Sc<sub>10</sub>Te<sub>4</sub>O<sub>6</sub>F<sub>15</sub> (No. 2) was studied in ML-r2SCAN+U and HSE06, where its wavenumber of the most intense infrared band equals 482 1/cm.
LaNi<sub>2</sub>O<sub>2</sub> (lanthanum nickel oxide) (No. 129) was studied in ML-r²SCAN, where its L* equals 65.3.
La<sub>2</sub>Mo<sub>2</sub>CN<sub>2</sub> (No. 194) was studied in ML-r2SCAN+rVV10, where its R at λ = 550 nm equals 45.9 %.
A neutral C vacancy in Hf7Zr8OsC14 (Amm2) was studied in ML-r²SCAN, where its total magnetic moment difference (cell with one vacancy minus perfect cell) equals 0.005 Bohr magnetons.
ZrIrGe (zirconium iridium germanide) (No. 62) was studied in ML-r²SCAN, where its DOS at E<sub>F</sub> equals 0.562 per eV per atom.
Within ML-r2SCAN + SOC, Rb<sub>2</sub>NiSe<sub>2</sub> (rubidium nickel selenide) (No. 71) is found to have a conduction-band spin-splitting constant α of 0.0000 eV Å.
Within ML-r²SCAN, YO(NO<sub>3</sub>) (yttrium oxynitrate) (No. 59) is found to have a conduction-band effective mass along c of 9.0 mₑ.
GeNb<sub>2</sub>Te<sub>2</sub>Se<sub>2</sub> (No. 14) was studied in ML-r2SCAN+rVV10, where its hyperbolic spectral bandwidth Δ(ħω) equals 0.011 eV.